Estimated by a model fitted to DFT

YF3 in Pnma, -1 state of interstitially diffusing B, orthorhombic | estimated HSE06 | migration barrier: 1.15 eV
Al2O3 in C2/m, mobile interstitial Sr [+2], θ-phase | ML-r2SCAN | migration barrier: 1.07 eV
rhombohedral LaAlO3, Ga_i, q = +3 | ML-estimated HSE06 | energy barrier for diffusion (excluding formation): 0.88 eV
Pt, I substituting Pt and migrating via a Pt vacancy, fcc | ML-predicted r2SCAN | migration barrier: 1.2 eV
SnO2, interstitial Fe atom in the +4 charge state, rutile | surrogate HSE06 | migration barrier: 1.24 eV
Ge in Fd-3m, cadmium hopping via vacancies, diamond-cubic, on Ge's site, paired with a vacancy of Ge, charge 0 | ML-predicted r2SCAN | diffusion barrier: 1.28 eV
InGaAs2, +2 state of interstitial Cr atoms, ordered zinc-blende | surrogate r2SCAN | rate-limiting migration barrier: 0.58 eV
In2O3 in Ia-3, gallium migration by the vacancy mechanism, bixbyite, on In's site, paired with a vacancy of In, charge -3 | ML-r2SCAN | rate-limiting migration barrier: 2.13 eV
rock-salt MgO, Se_O–V_O pair [+2] | ML-estimated HSE06 | rate-limiting migration barrier: 2.68 eV
zinc-blende GaP, Cd_Ga–V_Ga complex in charge state -4 | ML-estimated HSE06 | long-range migration barrier: 2.16 eV
AlN in P63mc, interstitial Hf atoms, q = 0, wurtzite | estimated r2SCAN | long-range migration barrier: 1.86 eV
AlAs in F-43m, interstitial Ar diffusion, zinc-blende, charge 0 | ML-r2SCAN | migration barrier: 1.18 eV
zinc-blende ZnSe, Ta on interstitial sites with charge +3 | surrogate r2SCAN | migration barrier: 1.34 eV
Si2N2O, interstitial As atoms in charge state +3, orthorhombic | ML-predicted r2SCAN | diffusion barrier: 1 eV
LiTaO3 in R3c, vanadium migration by the interstitial mechanism, rhombohedral, charge +3 | ML-r2SCAN | migration barrier: 1.74 eV
WC-type TaN, Sn(Ta) diffusing via V(Ta) | surrogate r2SCAN | activation energy for migration: 3.62 eV
SiO2 in P3221, -1 state of mobile interstitial H, α-quartz | ML-HSE06 | rate-limiting migration barrier: 0.85 eV
C in Fd-3m, interstitial Ga atoms with charge +3, diamond-cubic | ML-HSE06 | energy barrier for diffusion (excluding formation): 2.47 eV
BeO, Sr_Be with a neighbouring V_Be in the -2 charge state, wurtzite | estimated r2SCAN | rate-limiting migration barrier: 2.47 eV
BN in F-43m, Au migration by the interstitial mechanism, zinc-blende, charge 0 | surrogate r2SCAN | kinetic barrier to long-range diffusion: 1.19 eV
3C-SiC, vacancy-assisted Sc on Si sites (with V_Si) in the -1 charge state | ML-predicted r2SCAN | long-range migration barrier: 4.27 eV
bixbyite Sc2O3, F on interstitial sites [-1] | ML-predicted HSE06 | migration enthalpy: 1.39 eV
Ga2O3, Pd on interstitial sites carrying total charge +3, β-phase | estimated HSE06 | migration barrier: 0.85 eV
Rh, N_Rh + V_Rh complex, fcc | estimated r2SCAN | activation energy for migration: 1.33 eV